Surrogate-model predictions

m-HfO2, Mn in an interstitial position neighboring Cu in an interstitial position by surrogate HSE06 => binding energy (positive if they attract) (Fermi level at mid-gap) 0.28 eV